Estimates, from a fitted model

Columns: ML-estimated formation enthalpy [eV/atom]; ML-estimated thermal conductivity [W/(m K)]
C2/c NiGeS₃, -0.50, 5.2
ordered Hf₀.₈₇₅Ti₀.₁₂₅Se₂, -1.43, 3.44
TaSe₄, -0.58, 4.76
P2₁/c C₆S₄O₂, 0.05, 2.86
ErBrO, -3.28, 3.73
Ge₃Al₂(CO₄)₃, -1.96, 5.0
K₃Rb₂YbZnBr₁₀, -1.92, 0.58
Tl₂Se₃ (dithallium triselenide), -0.23, 0.54